Estimates for ideal, clean interfaces

1. Pm-3m SrMg(111) on Fm-3m Ag(111): surrogate r2SCAN+rVV10 work of separation per unit area 1.74 J/m2
2. Fm-3m TiN(100) on Fm-3m LuS(100): surrogate r2SCAN+rVV10 work of separation per unit area 1.02 J/m2
3. Pbcn Mo2C(010) on P63/m Ti3Se4(10-10): surrogate r2SCAN+rVV10 work of separation per unit area 2.24 J/m2
4. P6_3/mmc Hf(10-11) on I4/mmm Ba3In2O6(001): surrogate r2SCAN+rVV10 (remark: this method failed a lab check: work of separation) work of separation per unit area 2.34 J/m2